barium hypomanganate in R-3m, No. 166
functional: ML-PBEsol+U
remark: without LO-TO splitting
highest zone-center phonon: 830 cm-1

PrYPd5O8 in P2221, No. 17
functional: ML-r2SCAN
remark: without LO-TO splitting
highest zone-center phonon: 630 cm-1

Sr3In2N4 in R3, No. 146
functional: ML-r2SCAN
remark: without LO-TO splitting
highest zone-center phonon: 569 cm-1

CsLaThGeS2 in P3m1, No. 156
functional: ML-r2SCAN+rVV10
remark: without LO-TO splitting
highest zone-center phonon: 262 cm-1

RbBaN2F in Pmma
functional: ML-r2SCAN
remark: without LO-TO splitting
highest zone-center phonon: 1535 cm-1

As2S11 in P1
functional: ML-r2SCAN+rVV10
remark: without LO-TO splitting
highest zone-center phonon: 518 cm-1

FePdO3 in R-3, No. 148
functional: ML-r2SCAN+U
remark: without LO-TO splitting
highest zone-center phonon: 590 cm-1

CdV4O10 in P-1, No. 2
functional: ML-r2SCAN+U
remark: without LO-TO splitting
highest zone-center phonon: 965 cm-1

Al2Pd3F8 in P-1, No. 2
functional: ML-r2SCAN+U+rVV10
remark: without LO-TO splitting
highest zone-center phonon: 699 cm-1

LaInSe2 in R-3m, No. 166
functional: ML-r2SCAN+rVV10
remark: without LO-TO splitting
highest zone-center phonon: 161 cm-1

CdInF3 in C2/m, No. 12
functional: ML-r2SCAN+rVV10
remark: without LO-TO splitting
highest zone-center phonon: 406 cm-1

Ba2ZrAs3PAu3 in I4mm, No. 107
functional: ML-r2SCAN
remark: without LO-TO splitting
highest zone-center phonon: 288 cm-1